A fitted model's guesses for known or invented materials

compound & space group & method & remark & highest zone-center phonon [cm⁻¹] \\
\hline
stannite Ag$_2$ZnSiS$_4$ & - & ML-r²SCAN & without LO-TO splitting & 506 \\
TlAl$_2$Ag$_3$S$_5$ & Cmcm, No. 63 & ML-r²SCAN & without LO-TO splitting & 476 \\
Au3Ge11 & Cmc21 & ML-r²SCAN & without LO-TO splitting & 246 \\
Ca3TbRuO6 & R-3c & ML-r²SCAN & without LO-TO splitting & 637 \\
NaOH·4H$_2$O & P2$_1$/c, No. 14 & ML-r2SCAN+rVV10 & without LO-TO splitting & 3719 \\
FrBaGeTaO$_6$ & Cmc2$_1$, No. 36 & ML-r²SCAN & without LO-TO splitting & 868 \\
Na$_2$MnSiS$_4$ & Pmn2$_1$, No. 31 & ML-r²SCAN & without LO-TO splitting & 518 \\
manganic fluoride & Pm-3m, No. 221 & ML-r2SCAN+U & without LO-TO splitting & 540 \\
strontium lutetium oxide & Cmcm, No. 63 & ML-r²SCAN & without LO-TO splitting & 612 \\
Rb$_3$Y$_4$Au$_{13}$F$_{54}$ & R3, No. 146 & ML-r²SCAN & without LO-TO splitting & 638 \\
RbCu$_2$N$_7$O$_6$ & P-1, No. 2 & ML-r²SCAN & without LO-TO splitting & 1897 \\
Cs$_2$KPaGa$_2$Fe$_2$S$_9$ & P2/m, No. 10 & ML-r2SCAN+rVV10 & without LO-TO splitting & 402 \\
Sc$_3$MnGaS$_7$ & P6$_3$, No. 173 & ML-r²SCAN & without LO-TO splitting & 399 \\
Ca$_3$Ga$_3$AsSi$_2$O$_{14}$ & P321, No. 150 & ML-HSE06 & without LO-TO splitting & 1004 \\
Sc$_3$AsO$_7$ & Pnma, No. 62 & ML-r²SCAN & without LO-TO splitting & 815 \\
MnPbSe$_4$ & P2/m, No. 10 & ML-r2SCAN+rVV10 & without LO-TO splitting & 257 \\